Machine-learning estimates, not calculations

* zinc-blende SiGe [F-43m], Ag in place of one Ge atom paired with a F interstitial, an ordered alloy: estimated HSE06 (remark: shallow levels aren't counted) ε(0/-1) − E_V 0.56 eV
* A-type La2O3, C-on-La substitution directly beside Zn on the La sublattice: ML-predicted HSE06 complex binding energy, C_La(-4) + Zn_La(-1) → C_La–Zn_La(-5) 0.19 eV
* hexagonal gallium mononitride, pair made of H at an interstitial site and vanadium at an interstitial site: surrogate HSE06 (remark: shallow levels aren't counted) charge-state transition level (+1/0) under the CBM 0.52 eV
* HfO2 [Pca21], Fe migration by the interstitial mechanism, polar orthorhombic, charge +1: ML-predicted HSE06 diffusion barrier 2.32 eV
* α-Al2O3, Cu_i defect in the first coordination shell of K at an interstitial site: estimated HSE06 (remark: shallow levels aren't counted) energy of the +2/0 transition above the valence band top 6.53 eV
* bixbyite In2O3, nearest-neighbour pair of Mo at a site normally held by In and a single O vacancy: ML-predicted HSE06 (remark: shallow levels aren't counted) E_C − ε(+4/+3) 0.98 eV
* HfSiO4 [I41/amd], aluminum replacing a silicon atom paired with carbon substituting for oxygen: estimated HSE06 (remark: shallow levels aren't counted) location of ε(-2/-3) above the valence band edge 4.53 eV
* InGaZnO4 [P2/m], vacant In site paired with the Cd_Zn substitutional defect at nearest-neighbour distance, an ordered alloy: ML-HSE06 (remark: shallow levels aren't counted) thermodynamic -2/-3 level above the valence band 1.55 eV
* rutile TiO2 [P42/mnm], As on the O sublattice adjacent to Ga substituting for Ti: ML-HSE06 association energy for As_O(+1) + Ga_Ti(-1) → As_O–Ga_Ti(0) 0.55 eV
* monoclinic ZrO2 [P21/c], Lu on Zr's site next to Si on Zr's site: ML-predicted HSE06 binding energy (positive if they attract) (Lu_Zr(-1) + Si_Zr(0) → Lu_Zr–Si_Zr(-1)) 0.34 eV
* β-Ga2O3, Sn_Ga substitutional defect in the first coordination shell of an interstitial Cl atom: ML-predicted HSE06 binding energy of the neutral pair 1.14 eV
* 4H-SiC, nearest-neighbor pair of a Sc_C substitution and substitutional phosphorus on the carbon sublattice: ML-estimated HSE06 fixed-charge binding energy for P_C(+1) + Sc_C(+1) → P_C–Sc_C(+2) -0.07 eV
* alpha-quartz SiO2, Y atom occupying a Si site beside Ge on the Si site: ML-estimated HSE06 charge-conserving binding energy for Ge_Si(0) + Y_Si(0) → Ge_Si–Y_Si(0) 0.16 eV
* bixbyite Sc2O3, Ga-on-Sc substitution adjacent to a single La atom replacing Sc: surrogate HSE06 binding energy (positive if they attract) (Ga_Sc(0) + La_Sc(+1) → Ga_Sc–La_Sc(+1)) 0.57 eV
* Y2O3 [Ia-3], mobile interstitial Mn in the +1 charge state, bixbyite: ML-estimated r2SCAN migration barrier 1.17 eV
* c-silicon, complex formed by a vanadium interstitial and a N interstitial: surrogate HSE06 E_bind (n-type limit, EF = Ec, positive means attraction) 2.13 eV
* zinc-blende ZnSe, vacant selenium site beside a Mn_Zn substitution: ML-HSE06 equilibrium binding energy at mid-gap 0.47 eV
* cubic diamond (C), one N atom in place of a host C atom and the Zn-on-C substitution on neighbouring sites: surrogate HSE06 (remark: shallow levels aren't counted) CBM-referenced depth of ε(+1/0) 4.56 eV
* HfZrO4 [Pc], Al_Zr-Na_i complex, an ordered alloy: ML-estimated HSE06 (remark: shallow levels aren't counted) position of the 0/-1 level above the VBM 5.55 eV
* beta-Si3N4 [P63/m], one Mg atom in place of a host Si atom and a single Sn atom replacing Si side by side: estimated HSE06 binding energy (positive if they attract) (Fermi level at the conduction band's bottom) -1.43 eV
* zinc-blende ZnS, substitutional Fe on the Zn site and the Sc-on-Zn substitution side by side: ML-estimated HSE06 energy lowering upon pairing, Fe_Zn(0) + Sc_Zn(0) → Fe_Zn–Sc_Zn(0) 0.41 eV
* zinc-blende GaAs [F-43m], O atom occupying an As site beside substitutional I on the As sublattice: surrogate HSE06 energy gain upon I_As(+2) + O_As(+1) → I_As–O_As(+3) -0.3 eV
* sinoite (Si2N2O), vacancy of Si next to interstitial Co: estimated HSE06 energy gain upon v_Si(-3) + Co_i(+1) → v_Si–Co_i(-2) 4.67 eV
* fluorite CeO2, Be at a Ce site paired with Sc at a Ce site: estimated HSE06 (remark: shallow levels aren't counted) ε(-1/-3) referenced to the valence band edge 1.55 eV
* AlAs [F-43m], interstitial C diffusion, zinc-blende, charge +2: surrogate r2SCAN diffusion barrier 0.96 eV
* MgO [Fm-3m], nearest-neighbor pair of Ti replacing a Mg atom and Sn in place of one Mg atom: ML-estimated HSE06 (remark: shallow levels aren't counted) location of ε(-1/-2) above the valence band edge 6.5 eV
* cassiterite (SnO2), complex of a C_O substitution and a Ga_Sn substitution: ML-HSE06 energy lowering upon pairing, C_O(+2) + Ga_Sn(-1) → C_O–Ga_Sn(+1) 1.75 eV
* zinc-blende GaP, Cu on Ga's site next to Li on Ga's site: ML-estimated HSE06 (remark: shallow levels aren't counted) ε(-2/-3) above the valence band maximum 1.04 eV
* 2H-WS2 [P63/mmc], interstitial K directly beside Ga at a site normally held by W: surrogate HSE06 binding energy (positive if they attract) (Ga_W(-2) + K_i(+1) → Ga_W–K_i(-1)) 1.06 eV
* rhombohedral LaAlO3, substitutional C on the Al site immediately neighbouring a vacancy on the Al sublattice: surrogate HSE06 association energy for C_Al(-1) + v_Al(-3) → C_Al–v_Al(-4) -0.03 eV
* Ge, Sn(Ge) diffusing via V(Ge) [0], diamond-cubic: estimated HSE06 kinetic barrier to long-range diffusion 1.08 eV
* 2H-WSe2, Al_W substitutional defect with the Zr-on-W substitution as its nearest neighbour: ML-predicted HSE06 binding energy for Al_W(-1) + Zr_W(-1) → Al_W–Zr_W(-2) -0.02 eV